Machine-learning estimates, not calculations

Ba3V2O8(01-12) on top of tetragonal BaTiO3(110) / ML-predicted r²SCAN+rVV10 / ideal work of separation: 1.1 J/m^2
Pd2Si(0001) on top of NbTe2(20-1) / ML-predicted r²SCAN+rVV10 / ideal work of separation: 1.4 J/m^2
MgSiN2(120) on top of AlN(10-10) / ML-predicted r²SCAN+rVV10 / ideal work of separation: 4.7 J/m^2
Mo(100) on top of PdSi(101) / ML-predicted r²SCAN+rVV10 / ideal work of separation: 4.1 J/m^2